Surrogate-model predictions

At the surrogate HSE level, a pair made of a fluorine atom occupying an oxygen lattice site and a silver atom occupying a hafnium lattice site in monoclinic hafnia (remark: shallow levels aren't counted) shows an ε(−/0) − E$_{v}$ of 1.46 eV.
At the ML-predicted HSE level, a pair made of the cobalt interstitial and a sodium atom occupying a zinc lattice site in IGZO (InGaZnO$_{4}$) (space group P2/m) (an ordered alloy) shows an association energy for (Na$_{Zn}$–Co$_{i}$)$^{2+}$ from Na$_{Zn}^{0}$ + Co$_{i}^{2+}$ (positive if bound) of 1.24 eV.
According to surrogate HSE, a pair made of the lithium interstitial and a sulfur atom occupying an oxygen lattice site in anatase (titania) has an association energy for (S$_{O}$–Li$_{i}$)$^{3+}$ from S$_{O}^{2+}$ + Li$_{i}^{+}$ (positive if bound) of -0.09 eV.
According to ML-HSE, a pair made of the vanadium interstitial and substitutional tin in carbon (C) (space group Fd$\bar{3}$m) has an association energy for (Sn$_{C}$–vanadium$_{i}$)$^{+}$ from Sn$_{C}^{0}$ + vanadium$_{i}^{+}$ (positive if bound) of 1.06 eV.
According to estimated HSE, interstitial Be next to interstitial C in zinc-blende SiGe (space group F-43m) (an ordered alloy) has an association energy for neutral defects (positive if bound) of 1.83 eV.
At the estimated HSE level, a pair made of the carbon interstitial and an aluminum vacancy in theta-aluminum oxide (space group C2/m) shows an association energy for neutral defects (positive if bound) of 7.32 eV.
At the ML-HSE level, a pair made of a tin atom occupying a silicon lattice site and a rhenium atom occupying a silicon lattice site in α-quartz silicon dioxide (space group P3$_{2}$21) (remark: shallow levels aren't counted) shows an ε(2+/3+) − E$_{v}$ of 0.63 eV.
At the surrogate HSE level, a pair made of a zirconium vacancy and a tantalum atom occupying a zirconium lattice site in HZO (HfZrO$_{4}$) (space group Pc) (an ordered alloy) (remark: shallow levels aren't counted) shows an ε(4−/3−) − E$_{v}$ of 5.33 eV.
According to surrogate HSE, a pair made of the nickel interstitial and a strontium atom occupying an indium lattice site in zinc blende indium(III) phosphide (space group F$\bar{4}$3m) (remark: shallow levels aren't counted) has an ε(0/+) − E$_{v}$ of 0.61 eV.
According to surrogate HSE, a pair made of a rhenium atom occupying an aluminum lattice site and a gallium atom occupying an aluminum lattice site in rhombohedral LAO (space group R$\bar{3}$c) (remark: shallow levels aren't counted) has an ε(3+/4+) − E$_{v}$ of 1.92 eV.
At the ML-predicted HSE level, a pair made of an oxygen vacancy and a strontium atom occupying a gallium lattice site in beta-gallium(III) oxide (space group C2/m) shows an association energy for neutral defects (positive if bound) of 2.63 eV.
At the ML-predicted HSE level, a pair made of an oxygen vacancy and a sodium atom occupying a lanthanum lattice site in A-type lanthana shows an association energy for (Na$_{La}$–V$_{O}$)$^{2-}$ from Na$_{La}^{2-}$ + V$_{O}^{0}$ (positive if bound) of -0.02 eV.